Estimates, from a fitted model

For each compound: ML-estimated energy gap [eV]; ML-estimated bulk modulus K [gigapascals]; ML-estimated highest zone-centre phonon frequency [cm⁻¹]
In2MnCuO6: 1.5 184 653
LaHBr4: 5.4 24.2 891
Mn3SbSe4H: 1.5 31.6 801
Ag2GeTeSe2: 0.80 42.5 275
K2Cu2GeOs2Se8: 0.9 28.9 292
LaCuB5S10: 2.5 45.4 907
Sr2Au5.2Hg0.8P5: 0.9 78 357
Nb2PdSe2S4: 0.76 52 422
BSeBr: 3.0 11.6 967
Dy3Al0.5Si0.96Ge0.04S7: 2.6 74 555
GaS0.99Te0.01: 2.5 32.0 365
Ba3Bi2Te2S4: 0.9 39.8 261
CsGeB3S7: 3.0 22.1 827
Ba2NCl0.2Br0.8: 1.9 40.8 381
rhombohedral CdGa4Sb4S (R3m): 0.79 58 319
MgY2Ti3O10: 3.4 176 806
trigonal Ba3Bi2SeO9 (P-3c1): 2.5 79 741
KSbIn2S6: 2.2 25.7 362
La0.98FeO2.95N0.05: 2.2 169 672
Pr4Se3NCl3: 2.7 56 427
SrCo(SeO3)2: 3.4 47.7 842
Sm0.2Yb0.8SbO4: 3.9 157 790
Sm2Zn3S8: 2.3 64 391
LaBa6ClO7: 4.3 63 474
La2MnFO6: 1.5 115 855
LiBe4SbO7: 5.7 144 966
Te0.96S0.04: 0.41 19.7 192
Cu4Co(ReO6)2: 2.0 62 948
STa2.9Nb0.1O10: 3.9 98 1217
Tl2SbInTe4: 0.50 24.4 160
N4SnTe3: 1.1 35.2 869
hexagonal Al4GeO4 (P6_3mc): 3.1 107 771